tetragonal AgCd2AlS4 (I-42m), neutral Ag monovacancy (VAg), Ag-rich by ML-r²SCAN+rVV10 → defect formation energy 1.38 eV
Ge0.7B0.3O1.85/GaN interface by ML-r²SCAN with hybrid band edges (remark: a learned potential made the glass; this method failed a lab check) → electron barrier 1.67 eV
monoclinic BaScSnWO5N (Cm), O monovacancy (VO) by ML-r²SCAN with HSE06 band edges (remark: further charges may be stable) → transition level above valence band (0/-1) 2.41 eV
tetragonal Ca7Sn3P2O16 (I4/mmm), (110) surface plane by ML-r²SCAN+rVV10 → surface energy 0.78 J/m²
orthorhombic Ti3Mo2Ge3 (Amm2), (001) surface plane by ML-DFT-r2SCAN → surface energy 1.86 J/m²
AgH19C17N4O8 (P-1) by ML-r²SCAN+rVV10 → hole mass 10.9 m_e
amorphous Si62Al34Y4 oxynitride with 28% N by ML-r²SCAN with HSE06's shift (remark: a learned potential made the glass; this method failed a lab check) → predicted Tauc gap 5.41 eV
monoclinic Ni8Ga2Si (C2/m) by ML-DFT-r2SCAN → shear modulus 64 GPa
interface of InxAl1−xN (x = 0.3125) with In0.0625Al0.6875Ga0.25N, (0001) orientation, at the in-plane lattice constant of HgO by ML-HSE06 + SOC (remark: this method failed a lab check) → electron barrier from the first layer into the second 0.59 eV
orthorhombic LaNb6Cu6 (Immm) by ML-DFT-r2SCAN → energy of formation 0.04 eV per atom
P6_3/mmc InSe(0001) grown on F-43m ZnTe(100) by ML-r²SCAN+rVV10 (remark: this method failed a lab check) → work of separation 0.24 J/m²
interface of Si1−xGex (x = 0.15625) with Ge, (110) orientation, at the in-plane lattice constant of Si0.96Ge0.04 by ML-HSE06 + SOC (remark: this method failed a lab check) → hole barrier from the first layer into the second -0.92 eV
monoclinic NiAs2O6 (C2/c) by ML-r²SCAN+U and HSE06 → static permittivity 7.1
hexagonal Mn2Ta9S6 (P-62m), (10-12) surface plane by ML-DFT-r2SCAN → work function 3.93 eV
melt-quenched amorphous Sn0.44Al0.27In0.25Zn0.04O1.7 by ML-r²SCAN+rVV10 (remark: a learned potential made the glass) → density 5.92 g/cm³
a-Fe0.61Co0.29B0.1 by ML-DFT-r2SCAN (remark: a learned potential made the glass; the modulus is about 15% above a fully relaxed glass's) → Young's modulus 159 GPa
trigonal Mn4P4RuRh2W2 (P-3m1) by ML-DFT-r2SCAN → plasma frequency 2.43 eV
tetragonal Pd12AgZn3 (P4/mmm) by ML-DFT-r2SCAN → energy of formation -0.25 eV per atom
Cu2MgSiTe4 (I-42m), interstitial H, in the growth that favours it most by ML-r²SCAN+rVV10 with HSE06 band edges (remark: further charges may be stable) → formation energy with Fermi level in mid gap 1.50 eV
R3c LiNbO3(11-20) on P-1 HfZrO4(101) [baddeleyite (-101)] by ML-r²SCAN+rVV10 with HSE06 band edges → valence offset (film less substrate) -0.73 eV
melt-quenched amorphous S0.82Sb0.11Si0.07 by ML-r²SCAN+D3 (remark: a learned potential made the glass) → predicted gap without tail states 1.95 eV
interface of NaSbO3 with CaHfO3, (001) orientation, at the in-plane lattice constant of KTaO3 by an ML model of a dielectric-dependent hybrid + SOC (remark: this method failed a lab check) → hole barrier from the first layer into the second -0.30 eV
triclinic Ga2Se5O13 (P-1), (021) surface plane, from the bulk band edges by ML-DFT-HSE06 → ionization potential 7.67 eV
interface of β-(AlxGa1−x)2O3 (x = 0.625) with β-Ga2O3, (001) orientation, at the in-plane lattice constant of β-Al1.5Ga0.5O3 by an ML model of a dielectric-dependent hybrid + SOC (remark: this method failed a lab check) → electron barrier from the first layer into the second -1.26 eV
interface of In0.4375Al0.3125Ga0.25P with GaAs1−xSbx (x = 0.9375), (001) orientation, at the in-plane lattice constant of In0.4375Ga0.5625P by ML-HSE06 + SOC (remark: this method failed a lab check) → electron barrier from the first layer into the second -0.07 eV
ZrSiSe contact to 1L PtS2 by ML-r²SCAN+rVV10 with HSE06 band edges (remark: this method failed a lab check) → electron barrier 0.79 eV
tetragonal BAl4Sb5 (I-4) by ML-DFT-r2SCAN → shear modulus 37.1 GPa
melt-quenched amorphous Sn0.49Te0.27Ge0.24 by ML-DFT-r2SCAN (remark: a learned potential made the glass) → static dielectric constant 33.6
Sr3Al4O9 (Cmm2) by ML-DFT-HSE06 → predicted band gap 5.55 eV
rhombohedral Ca2PbSnTe4 (R-3m) by ML-r²SCAN+rVV10 → shear modulus 25.8 GPa
monoclinic Sc8AgGa2 (C2/m) by ML-DFT-r2SCAN → plasma frequency 1.43 eV
P4_12_12 SiO2(100) with an I4_1/amd YSi2(101) overlayer by ML-r²SCAN+rVV10 with HSE06 band edges (remark: this method failed a lab check) → electron barrier 2.92 eV